Machine-learning estimates, not calculations

formula & theory & remark & W_sep [J m⁻²] \\
\hline
CoPt(001)/InPO₄(011) & ML-predicted r2SCAN+rVV10 & this method failed a lab check: work of separation & 1.75 \\
RbDyO₂(0001)/orthorhombic SrZrO₃(010) & ML-predicted r2SCAN+rVV10 & - & 0.35 \\
Fm-3m Ir(100) on Fm-3m Rb2Te(111) & ML-predicted r2SCAN+rVV10 & this method failed a lab check: work of separation & 1.23 \\
Pt₂Si(101)/TiO₂(101) [P4₂/mnm] & ML-predicted r2SCAN+rVV10 & this method failed a lab check: work of separation & 0.85 \\
I4/m Ti5Se4(110) on Pnma Cs2S(001) & ML-predicted r2SCAN+rVV10 & this method failed a lab check: work of separation & 0.6 \\
Al(100)/HfSi(001) & ML-predicted r2SCAN+rVV10 & - & 2.21 \\
Na(100)/Li(111) & ML-predicted r2SCAN+rVV10 & - & 0.64 \\
YSb(100)/CsBr(110) & ML-predicted r2SCAN+rVV10 & this method failed a lab check: work of separation & 0.28 \\
Li₂O(111)/MgB₉N(0001) & ML-predicted r2SCAN+rVV10 & - & 0.85 \\
ThNi₂(10-10)/KF(100) & ML-predicted r2SCAN+rVV10 & this method failed a lab check: work of separation & 0.44 \\
Cu₃Al(100)/SrSn(010) & ML-predicted r2SCAN+rVV10 & - & 1.36 \\
cubic La(100)/CoSi₂(111) & ML-predicted r2SCAN+rVV10 & - & 3.24 \\
SrAgP(0001)/LaAsTe(001) & ML-predicted r2SCAN+rVV10 & - & 1.74 \\
Ta₂Si(101)/CaH₂(011) & ML-predicted r2SCAN+rVV10 & this method failed a lab check: work of separation & 2.06 \\
Ti₂GaN(0001)/CdZnTe₂(001) [zincblende (100)] & ML-predicted r2SCAN+rVV10 & this method failed a lab check: work of separation & 2.26 \\
TmAu(111)/CoSi(110) & ML-predicted r2SCAN+rVV10 & - & 3.07 \\